junction between Hg$_{0.3125}$Cd$_{0.125}$Mg$_{0.5625}$S$_{0.4375}$Se$_{0.5625}$ and In$_{x}$Al$_{1-x}$As (x = 0.625), coherently strained to (001)-oriented InP / ML-HSE06 + SOC (remark: this method failed a lab check) / E$_{c}$(second layer) - E$_{c}$(first layer) 0.20 eV
Hg0.1875Zn0.8125S0.25Se0.75/In0.25Al0.75As0.75P0.25 on Ge(110) / ML-HSE06 + SOC (remark: this method failed a lab check) / E$_{c}$(second layer) - E$_{c}$(first layer) 0.44 eV
junction between In$_{0.25}$Ga$_{0.75}$As$_{0.3125}$Sb$_{0.6875}$ and GaSb, coherently strained to (110)-oriented GaAs / ML-HSE06 + SOC (remark: this method failed a lab check) / E$_{c}$(second layer) - E$_{c}$(first layer) 0.20 eV
junction between GaAs$_{1-x}$Sb$_{x}$ (x = 0.625) and In$_{0.25}$Al$_{0.75}$As$_{0.3125}$Sb$_{0.6875}$, coherently strained to (001)-oriented In$_{0.25}$Al$_{0.75}$Sb / ML-HSE06 + SOC (remark: this method failed a lab check) / E$_{c}$(second layer) - E$_{c}$(first layer) 0.83 eV
junction between In$_{x}$Ga$_{1-x}$P (x = 0.3125) and Al$_{x}$Ga$_{1-x}$P (x = 0.375), coherently strained to (001)-oriented Al$_{0.6875}$Ga$_{0.3125}$P / ML-HSE06 + SOC (remark: this method failed a lab check) / E$_{c}$(second layer) - E$_{c}$(first layer) -0.15 eV
junction between Si$_{1-x}$Ge$_{x}$ (x = 0.0625) and Si$_{0.75}$Ge$_{0.21875}$Sn$_{0.03125}$, coherently strained to (001)-oriented Si$_{0.75}$Ge$_{0.25}$ / ML-HSE06 + SOC (remark: this method failed a lab check) / E$_{c}$(second layer) - E$_{c}$(first layer) 0.16 eV
junction between Al$_{x}$Ga$_{1-x}$N (x = 0.25) and In$_{0.0625}$Al$_{0.3125}$Ga$_{0.625}$N, coherently strained to (0001)-oriented GaN / ML-HSE06 + SOC (remark: this method failed a lab check) / E$_{c}$(second layer) - E$_{c}$(first layer) -0.12 eV
junction between Al$_{x}$Ga$_{1-x}$P (x = 0.875) and AlAs$_{1-x}$P$_{x}$ (x = 0.8125), coherently strained to (001)-oriented Al$_{0.3125}$Ga$_{0.6875}$P / ML-HSE06 + SOC (remark: this method failed a lab check) / E$_{c}$(second layer) - E$_{c}$(first layer) -0.07 eV
junction between In$_{x}$Al$_{1-x}$P (x = 0.8125) and Al$_{0.4375}$Ga$_{0.5625}$As$_{0.75}$P$_{0.25}$, coherently strained to (001)-oriented InP / ML-HSE06 + SOC (remark: this method failed a lab check) / E$_{c}$(second layer) - E$_{c}$(first layer) 0.08 eV
Si0.125Ge0.875/In0.875Ga0.125Sb on InP(001) / ML-HSE06 + SOC (remark: this method failed a lab check) / E$_{c}$(second layer) - E$_{c}$(first layer) 0.21 eV
Si/In0.0625Al0.4375Ga0.5As on Si0.95Ge0.05(110) / ML-HSE06 + SOC (remark: this method failed a lab check) / E$_{c}$(second layer) - E$_{c}$(first layer) 0.24 eV
Zn0.9375Cd0.0625S0.625Te0.375/AlAs on GaAs(001) / ML-HSE06 + SOC (remark: this method failed a lab check) / E$_{c}$(second layer) - E$_{c}$(first layer) 0.05 eV